{"formula": "Ti2AlC/AlN(0001) interface", "xc": "ML-DFT-r2SCAN", "interfacial energy γ [J m-2]": 0.0}
{"formula": "cubic ordered Mg2In2Te2.5S2.5", "sg": "No. 224", "xc": "ML-r²SCAN and r²SCAN+rVV10", "ε_∞": 6.6}
{"formula": "Zn0.3125Cd0.6875S/AlAs0.875P0.125 on AlAs0.75P0.25(001)", "xc": "ML-HSE06 + spin-orbit coupling", "remark": "this method failed a lab check", "E_v(Zn0.3125Cd0.6875S) - E_v(AlAs0.875P0.125) [eV]": -1.0}
{"formula": "orthorhombic AlPaCsBO6", "sg": "No. 31", "xc": "ML-DFT-r2SCAN", "modulus of elasticity in shear [GPa]": 34}
{"formula": "monoclinic Bi4Sc3LaTe4O8", "sg": "No. 8", "xc": "ML-DFT-r2SCAN", "predicted electronic band gap [eV]": 0.9}
{"formula": "tetragonal CuIr4Y2Si3", "sg": "No. 115", "xc": "ML-DFT-r2SCAN", "formation enthalpy [eV atom⁻¹]": -1.0}
{"formula": "Co2Si on 6H-SiC(0001)", "xc": "ML-r²SCAN with HSE06 band edges", "remark": "this method failed a lab check", "electron barrier height [eV]": 1.2}
{"formula": "hexagonal Cu3CoGa4Sc3Ge2", "sg": "No. 189", "xc": "ML-DFT-r2SCAN", "modulus of elasticity in shear [GPa]": 67}